Estimated by a model fitted to DFT

## I4/mcm RbN3(001)/F-43m GaN(110)
estimated r2SCAN+rVV10 results
work of separation W_sep: 0.83 J/m²

## I4/mmm Y2BiO2(101)/R-3m RbErS2(0001)
estimated r2SCAN+rVV10 results
remark: this method failed a lab check: work of separation
work of separation W_sep: 0.86 J/m²

## Aem2 Ta3S2(010)/Pm-3m TbHg(100)
estimated r2SCAN+rVV10 results
work of separation W_sep: 2.33 J/m²

## Pd(111)–Ta2Si(112) interface
estimated r2SCAN+rVV10 results
remark: this method has passed no lab check, and failed one on pairs that react
work of separation W_sep: 4.54 J/m²

## Fm-3m La(100)/I4/mmm La2BiO2(101)
estimated r2SCAN+rVV10 results
work of separation W_sep: 2.12 J/m²

## Fm-3m Pt(111)/I4/mmm In(101)
estimated r2SCAN+rVV10 results
work of separation W_sep: 3.21 J/m²

## P-4m2 AlInP2(100) [zincblende (110)]/Fm-3m K2Te(111)
estimated r2SCAN+rVV10 results
work of separation W_sep: 0.25 J/m²

## P6_3/mcm Y5Si3(0001)/P6_422 TaSi2(0001)
estimated r2SCAN+rVV10 results
work of separation W_sep: 2.88 J/m²

## Pm-3m Ca3SnO(100)/P4_2/mmc PtS(101)
estimated r2SCAN+rVV10 results
work of separation W_sep: 1.65 J/m²

## P4_2/nmc HfO2(100)/P-4m2 AlGaAs2(100) [zincblende (110)]
estimated r2SCAN+rVV10 results
work of separation W_sep: 1.35 J/m²

## I-43d Y2C3(100)/Fm-3m Co2MnSn(100)
estimated r2SCAN+rVV10 results
work of separation W_sep: 2.94 J/m²

## Im-3m Ta(100)/F-43m BeS(100)
estimated r2SCAN+rVV10 results
remark: this method failed a lab check: work of separation
work of separation W_sep: 3.1 J/m²

## Cu(111)–CeO2(111) interface
estimated r2SCAN+rVV10 results
remark: this method failed a lab check: a work of adhesion's change between two substrates
work of separation W_sep: 1.4 J/m²

## Fd-3m LaPt2(100)/P4/nmm LaOF(001)
estimated r2SCAN+rVV10 results
remark: this method failed a lab check: work of separation
work of separation W_sep: 1.49 J/m²

## P6/mmm LaGa2(10-12)/Pm-3m VRh3(100)
estimated r2SCAN+rVV10 results
work of separation W_sep: 3.38 J/m²

## Pm-3m MgPd(100)/Pm-3m LuMg(100)
estimated r2SCAN+rVV10 results
work of separation W_sep: 3.69 J/m²

## I41/amd Sn(110) on Pm-3m LuMg(110)
estimated r2SCAN+rVV10 results
work of separation W_sep: 2.2 J/m²

## I4/mmm TiAl3(001) on Pnma SrH2(100)
estimated r2SCAN+rVV10 results
remark: this method failed a lab check: work of separation
work of separation W_sep: 1.77 J/m²

## Imma MgB7(001)/F-43m LiZnP(110)
estimated r2SCAN+rVV10 results
work of separation W_sep: 1.5 J/m²

## Nb(110) on NaF(110) (rock salt structure)
estimated r2SCAN+rVV10 results
remark: this method failed a lab check: a work of adhesion's change between two substrates
work of separation W_sep: 0.9 J/m²

## P6/mmm ThNi2(10-10)/Pbcn W2C(010)
estimated r2SCAN+rVV10 results
work of separation W_sep: 5.19 J/m²

## P-3m1 Ta2C(10-10)/Fm-3m TiN(100)
estimated r2SCAN+rVV10 results
work of separation W_sep: 3.36 J/m²

## Fd-3m YIr2(110)/R-3c PrAlO3(11-20)
estimated r2SCAN+rVV10 results
remark: this method failed a lab check: work of separation
work of separation W_sep: 2.16 J/m²

## Ir(111) on YOF(0001) (rhombohedral oxyfluoride structure)
estimated r2SCAN+rVV10 results
remark: this method failed a lab check: a work of adhesion's change between two substrates
work of separation W_sep: 0.52 J/m²

## P4/mmm MnGa(001)/Pnma SnSe(100)
estimated r2SCAN+rVV10 results
remark: this method failed a lab check: work of separation
work of separation W_sep: 1.56 J/m²

## Fm-3m ScB12(111)/R-3 MgTiO3(0001)
estimated r2SCAN+rVV10 results
remark: this method failed a lab check: work of separation
work of separation W_sep: 1.24 J/m²

## Pnma GeSe(001) on Fm-3m BaF2(110)
estimated r2SCAN+rVV10 results
work of separation W_sep: 0.21 J/m²

## I4_1md NbP(103)/I-42d AgAlS2(101)
estimated r2SCAN+rVV10 results
remark: this method failed a lab check: work of separation
work of separation W_sep: 0.95 J/m²

## Pm-3m YPt3(100) on Im-3m Li(110)
estimated r2SCAN+rVV10 results
work of separation W_sep: 3.71 J/m²

## Pm-3n Nb3Sn(100) on P6/mmm NdGa2(0001)
estimated r2SCAN+rVV10 results
work of separation W_sep: 3.06 J/m²

## I4/mmm NbPd3(001) on Pm-3m PrCd(110)
estimated r2SCAN+rVV10 results
work of separation W_sep: 3.11 J/m²

## R-3m MoB2(10-14)/Pm-3m TmMg(100)
estimated r2SCAN+rVV10 results
work of separation W_sep: 3.34 J/m²